formula, symmetry, theory, result
CaCuF4, I41/a, ML-r²SCAN+U and HSE06, electronic permittivity 2.27
Sr₂₃Si₈TeO₄₀, P2, ML-r²SCAN, electronic permittivity by r2SCAN 3.24
SrGeN2, C2/c, ML-r²SCAN, electronic permittivity 4.93
KGaGeO4, P31c, ML-HSE, electronic permittivity 2.59
MnTaO₄, Pbcn, ML-r²SCAN+U and HSE06, electronic permittivity 5.37
Li₉Y₂V₃As₂O₂₀, Amm2, ML-HSE, electronic permittivity 3.29
SrHf(AsO₄)₂, C2/m, ML-HSE, electronic permittivity 2.94
Mg₅Cd₇Te₃Se₇S₂, Imm2, ML-r²SCAN, electronic permittivity by r2SCAN 5.64